Within an ML model of a dielectric-dependent hybrid + spin-orbit coupling, a K₀.₅Ag₀.₅Ta₀.₅Nb₀.₅O₃/KNbO₃ heterostructure, (001) orientation, at the in-plane lattice constant of La₀.₅Y₀.₅ScO₃ (remark: this method failed a lab check) is found to have an electron barrier from the first layer into the second of -0.34 eV.
a β-In₀.₅Al₀.₅GaO₃/β-Ga₁.₇₅In₀.₂₅O₃ heterostructure, (2̄01) orientation, at the in-plane lattice constant of β-Al₀.₅Ga₁.₅O₃ was studied in an ML model of a dielectric-dependent hybrid + spin-orbit coupling (remark: this method failed a lab check), where its electron barrier from the first layer into the second equals -0.11 eV.
a β-Ga₁.₅Al₀.₅O₃/β-Al₀.₂₅In₀.₂₅Ga₁.₅O₃ heterostructure, (010) orientation, at the in-plane lattice constant of β-Al₀.₇₅In₀.₅Ga₀.₇₅O₃ was studied in an ML model of a dielectric-dependent hybrid + spin-orbit coupling (remark: this method failed a lab check), where its electron barrier from the first layer into the second equals -0.42 eV.
a Na₀.₅K₀.₅SbO₃/CaTiO₃ heterostructure, (001) orientation, at the in-plane lattice constant of LaAlO₃ was studied in an ML model of a dielectric-dependent hybrid + spin-orbit coupling (remark: this method failed a lab check), where its electron barrier from the first layer into the second equals 1.73 eV.
Within an ML model of a dielectric-dependent hybrid + spin-orbit coupling, a PbTiO₃/PbSnO₃ heterostructure, (001) orientation, at the in-plane lattice constant of BaTi₀.₅Ge₀.₅O₃ (remark: this method failed a lab check) is found to have an electron barrier from the first layer into the second of 0.20 eV.
a Na₀.₅K₀.₅NbO₃/BaSnO₃ heterostructure, (001) orientation, at the in-plane lattice constant of SrTiO₃ was studied in an ML model of a dielectric-dependent hybrid + spin-orbit coupling (remark: this method failed a lab check), where its electron barrier from the first layer into the second equals 0.21 eV.
a LaScO₃/Ca₀.₅Sr₀.₅ZrO₃ heterostructure, (001) orientation, at the in-plane lattice constant of Ba₀.₅Sr₀.₅HfO₃ was studied in an ML model of a dielectric-dependent hybrid + spin-orbit coupling (remark: this method failed a lab check), where its electron barrier from the first layer into the second equals -0.67 eV.
Within an ML model of a dielectric-dependent hybrid + spin-orbit coupling, a Sr₀.₅Ba₀.₅TiO₃/PbTi₀.₂₅Hf₀.₇₅O₃ heterostructure, (001) orientation, at the in-plane lattice constant of YLuO₃ (remark: this method failed a lab check) is found to have an electron barrier from the first layer into the second of 0.50 eV.
Within an ML model of a dielectric-dependent hybrid + spin-orbit coupling, a Ba₀.₅Ca₀.₅Zr₀.₇₅Sn₀.₂₅O₃/BaSn₀.₅Hf₀.₅O₃ heterostructure, (001) orientation, at the in-plane lattice constant of KNbO₃ (remark: this method failed a lab check) is found to have an electron barrier from the first layer into the second of 0.85 eV.
a Sr₀.₅Pb₀.₅Hf₀.₂₅Ti₀.₇₅O₃/CaHfO₃ heterostructure, (001) orientation, at the in-plane lattice constant of CaZr₀.₅Sn₀.₅O₃ was studied in an ML model of a dielectric-dependent hybrid + spin-orbit coupling (remark: this method failed a lab check), where its electron barrier from the first layer into the second equals 2.71 eV.
a BaTi₀.₂₅Hf₀.₇₅O₃/YIn₀.₅Sc₀.₅O₃ heterostructure, (001) orientation, at the in-plane lattice constant of KNbO₃ was studied in an ML model of a dielectric-dependent hybrid + spin-orbit coupling (remark: this method failed a lab check), where its electron barrier from the first layer into the second equals 2.03 eV.
Within an ML model of a dielectric-dependent hybrid + spin-orbit coupling, BiGaO3/SrSnO3 on LaAlO3(001) (remark: this method failed a lab check) is found to have an electron barrier from the first layer into the second of -0.17 eV.
a SrSnO₃/Pb₀.₅Sr₀.₅SnO₃ heterostructure, (001) orientation, at the in-plane lattice constant of KTaO₃ was studied in an ML model of a dielectric-dependent hybrid + spin-orbit coupling (remark: this method failed a lab check), where its electron barrier from the first layer into the second equals 0.09 eV.
Within an ML model of a dielectric-dependent hybrid + spin-orbit coupling, a NaTaO₃/CaHf₀.₅Sn₀.₅O₃ heterostructure, (001) orientation, at the in-plane lattice constant of GdScO₃ (remark: this method failed a lab check) is found to have an electron barrier from the first layer into the second of 2.20 eV.
Within an ML model of a dielectric-dependent hybrid + spin-orbit coupling, β-Al1.5In0.5O3/β-In0.25Ga1.75O3 on β-Ga2O3(010) (remark: this method failed a lab check) is found to have an electron barrier from the first layer into the second of -1.05 eV.
Within an ML model of a dielectric-dependent hybrid + spin-orbit coupling, PbSnO3/SrZrO3 on La0.5Bi0.5Sc0.5Lu0.5O3(001) (remark: this method failed a lab check) is found to have an electron barrier from the first layer into the second of 1.92 eV.
a β-In₀.₅Al₀.₅GaO₃/β-Al₀.₂₅In₀.₂₅Ga₁.₅O₃ heterostructure, (2̄01) orientation, at the in-plane lattice constant of β-Al₀.₂₅Ga₁.₇₅O₃ was studied in an ML model of a dielectric-dependent hybrid + spin-orbit coupling (remark: this method failed a lab check), where its electron barrier from the first layer into the second equals 0.03 eV.
Within an ML model of a dielectric-dependent hybrid + spin-orbit coupling, NaNbO3/K0.5Ag0.5NbO3 on NdGaO3(001) (remark: this method failed a lab check) is found to have an electron barrier from the first layer into the second of -0.31 eV.
a Na₀.₅K₀.₅TaO₃/Ca₀.₅Ba₀.₅HfO₃ heterostructure, (001) orientation, at the in-plane lattice constant of Ba₀.₅Pb₀.₅ZrO₃ was studied in an ML model of a dielectric-dependent hybrid + spin-orbit coupling (remark: this method failed a lab check), where its electron barrier from the first layer into the second equals 1.96 eV.
a β-AlGa₀.₅In₀.₅O₃/β-Al₁.₂₅In₀.₅Ga₀.₂₅O₃ heterostructure, (2̄01) orientation, at the in-plane lattice constant of β-Ga₂O₃ was studied in an ML model of a dielectric-dependent hybrid + spin-orbit coupling (remark: this method failed a lab check), where its electron barrier from the first layer into the second equals 0.34 eV.
Within an ML model of a dielectric-dependent hybrid + spin-orbit coupling, K0.5Na0.5Nb0.5Sb0.5O3/YScO3 on Ba0.5Sr0.5ZrO3(001) (remark: this method failed a lab check) is found to have an electron barrier from the first layer into the second of 2.36 eV.
β-AlIn0.25Ga0.75O3/β-AlIn0.5Ga0.5O3 on β-Al0.5In0.5GaO3(001) was studied in an ML model of a dielectric-dependent hybrid + spin-orbit coupling (remark: this method failed a lab check), where its electron barrier from the first layer into the second equals -0.31 eV.
an Y₀.₅La₀.₅InO₃/SrSn₀.₂₅Zr₀.₇₅O₃ heterostructure, (001) orientation, at the in-plane lattice constant of BiLuO₃ was studied in an ML model of a dielectric-dependent hybrid + spin-orbit coupling (remark: this method failed a lab check), where its electron barrier from the first layer into the second equals 0.85 eV.
Within an ML model of a dielectric-dependent hybrid + spin-orbit coupling, a β-In₀.₅Al₁.₅O₃/β-Ga₁.₅Al₀.₅O₃ heterostructure, (2̄01) orientation, at the in-plane lattice constant of β-Al₀.₅In₀.₂₅Ga₁.₂₅O₃ (remark: this method failed a lab check) is found to have an electron barrier from the first layer into the second of -0.69 eV.
a SrHfO₃/LaScO₃ heterostructure, (001) orientation, at the in-plane lattice constant of PbZr₀.₂₅Sn₀.₇₅O₃ was studied in an ML model of a dielectric-dependent hybrid + spin-orbit coupling (remark: this method failed a lab check), where its electron barrier from the first layer into the second equals 0.18 eV.
a Bi₀.₅La₀.₅LuO₃/LaScO₃ heterostructure, (001) orientation, at the in-plane lattice constant of NaSbO₃ was studied in an ML model of a dielectric-dependent hybrid + spin-orbit coupling (remark: this method failed a lab check), where its electron barrier from the first layer into the second equals 1.35 eV.
a Na₀.₅K₀.₅TaO₃/LaLuO₃ heterostructure, (001) orientation, at the in-plane lattice constant of K₀.₅Ag₀.₅Ta₀.₂₅Nb₀.₇₅O₃ was studied in an ML model of a dielectric-dependent hybrid + spin-orbit coupling (remark: this method failed a lab check), where its electron barrier from the first layer into the second equals 3.24 eV.
Within an ML model of a dielectric-dependent hybrid + spin-orbit coupling, a LaSc₀.₂₅Al₀.₇₅O₃/SrZrO₃ heterostructure, (001) orientation, at the in-plane lattice constant of LaScO₃ (remark: this method failed a lab check) is found to have an electron barrier from the first layer into the second of -0.43 eV.
a KNbO₃/Ca₀.₅Sr₀.₅ZrO₃ heterostructure, (001) orientation, at the in-plane lattice constant of YInO₃ was studied in an ML model of a dielectric-dependent hybrid + spin-orbit coupling (remark: this method failed a lab check), where its electron barrier from the first layer into the second equals 2.62 eV.
a β-Ga₁.₅Al₀.₅O₃/β-In₀.₅Al₀.₅GaO₃ heterostructure, (010) orientation, at the in-plane lattice constant of β-Al₁.₂₅Ga₀.₇₅O₃ was studied in an ML model of a dielectric-dependent hybrid + spin-orbit coupling (remark: this method failed a lab check), where its electron barrier from the first layer into the second equals -0.73 eV.
Within an ML model of a dielectric-dependent hybrid + spin-orbit coupling, SrHfO3/LaInO3 on AgNbO3(001) (remark: this method failed a lab check) is found to have an electron barrier from the first layer into the second of -0.69 eV.
Within an ML model of a dielectric-dependent hybrid + spin-orbit coupling, a La₀.₅Y₀.₅Al₀.₅In₀.₅O₃/BiIn₀.₂₅Sc₀.₇₅O₃ heterostructure, (001) orientation, at the in-plane lattice constant of CaZrO₃ (remark: this method failed a lab check) is found to have an electron barrier from the first layer into the second of -1.65 eV.